# Machine-learning estimates for real and hypothetical materials

We ran ML-r2SCAN on a neutral Ta vacancy in Cu3CaTa2O9 (P-3m1) (Ta-rich) and found that its formation energy before geometry optimization is 17.8 eV. We ran ML-r²SCAN+rVV10 on V_F× in triclinic CdSn2F6 (P-1) (F-rich) and found that its formation energy before geometry optimization is 5.14 eV. We ran ML-r2SCAN on V_Cu× in trigonal Ca3La2ZnCu6 (P-3m1) (Cu-rich) and found that its formation energy before geometry optimization is 0.66 eV. We ran ML-r2SCAN on V_O× in trigonal Sr2Y2O5 (P-3m1) (O-rich) and found that its formation energy before geometry optimization is 6.9 eV. When V_Mg× in hexagonal Mg2Sc2Te5 (P63/mmc) (Mg-rich) is calculated with ML-r2SCAN, the formation energy before geometry optimization is 2.90 eV. We ran ML-r2SCAN on a neutral Li vacancy in LiPdSn4 (I4/mcm) (Li-rich) and found that its formation energy before geometry optimization is 0.90 eV. We ran ML-r2SCAN on a neutral Ga vacancy in MnIr6Ga5 (Immm) (Ga-rich) and found that its formation energy before geometry optimization is 1.65 eV. We ran ML-r2SCAN on V_Cu× in monoclinic CaCuAs2O7 (P21/c) (Cu-rich) and found that its formation energy before geometry optimization is 5.4 eV. We ran ML-r2SCAN on Vac_V× in cubic HVFe4 (F-43m) (V-rich) and found that its formation energy before geometry optimization is 2.61 eV. When V_Ho× in monoclinic Cs3CeHo2Se6 (C2/m) (Ho-rich) is calculated with ML-r²SCAN+rVV10, the formation energy before geometry optimization is 7.6 eV. When a neutral O vacancy in Cs2ZrTe3O12 (P-3m1) (O-rich) is calculated with ML-r2SCAN, the formation energy before geometry optimization is 3.44 eV. We ran ML-r²SCAN+rVV10 on V_Ti× in cubic GeTi2 (Pa-3) (Ti-rich) and found that its formation energy before geometry optimization is 2.16 eV. When V_Be× in cubic BeSe (F-43m) (Be-rich) is calculated with ML-r2SCAN, the formation energy before geometry optimization is 3.98 eV. When V_Pt× in cubic BaPtGa (P213) (Pt-rich) is calculated with ML-r²SCAN+rVV10, the formation energy before geometry optimization is 2.53 eV. We ran ML-r2SCAN on V_Ni× in triclinic Ni3Mn4 (P-1) (Ni-rich) and found that its formation energy before geometry optimization is 1.63 eV. We ran ML-r2SCAN on V_Hf× in trigonal Hf2Si (P-3m1) (Hf-rich) and found that its formation energy before geometry optimization is 3.30 eV. When V_Ir× in orthorhombic Ac3NbIr3O12 (Pbam) (Ir-rich) is calculated with ML-r2SCAN, the formation energy before geometry optimization is 2.70 eV. We ran ML-r2SCAN on V_Cr× in hexagonal YCrGe (P63/mmc) (Cr-rich) and found that its formation energy before geometry optimization is 1.17 eV. When V_S× in orthorhombic Cu2GeS3 (Imm2) (S-rich) is calculated with ML-r2SCAN, the formation energy before geometry optimization is 2.61 eV. We ran ML-r2SCAN on a neutral O vacancy in WSb2O6 (C2/c) (O-rich) and found that its formation energy before geometry optimization is 4.52 eV. We ran ML-r2SCAN on V_Pd× in monoclinic La3TiPd3S3O5 (P21/c) (Pd-rich) and found that its formation energy before geometry optimization is 0.81 eV. We ran ML-r2SCAN on V_O× in monoclinic Ca2IrO4 (P21/c) (O-rich) and found that its formation energy before geometry optimization is 4.32 eV. When V_Sr× in orthorhombic Sr3GaSb3 (Cmce) (Sr-rich) is calculated with ML-r²SCAN+rVV10, the formation energy before geometry optimization is 4.30 eV. We ran ML-r2SCAN on V_Fe× in orthorhombic K2LiFeO3 (Cmme) (Fe-rich) and found that its formation energy before geometry optimization is 7.6 eV. When V_Ba× in orthorhombic BaGe2S2 (Pnma) (Ba-rich) is calculated with ML-r2SCAN, the formation energy before geometry optimization is 5.5 eV. We ran ML-r2SCAN on V_Ir× in tetragonal Ni5Ir (P4/mmm) (Ir-rich) and found that its formation energy before geometry optimization is 1.48 eV. We ran ML-r2SCAN on V_Hf× in orthorhombic HfTiO4 (P21212) (Hf-rich) and found that its formation energy before geometry optimization is 19.8 eV. We ran ML-r2SCAN on V_Se× in rhombohedral Cd4Se3S (R3m) (Se-rich) and found that its formation energy before geometry optimization is 3.59 eV. We ran ML-r2SCAN on a neutral Tl vacancy in AlTlSi3O9 (P-6) (Tl-rich) and found that its formation energy before geometry optimization is 8.9 eV. When V_Ag× in monoclinic Ag2Al2TeS3 (C2) (Ag-rich) is calculated with ML-r2SCAN, the formation energy before geometry optimization is 1.23 eV. When V_Ru× in hexagonal TiCuRu (P63/mmc) (Ru-rich) is calculated with ML-r2SCAN, the formation energy before geometry optimization is 2.11 eV. We ran ML-r2SCAN on a neutral Si vacancy in Au2MnSiSe4 (Pmn21) (Si-rich) and found that its formation energy before geometry optimization is 4.09 eV.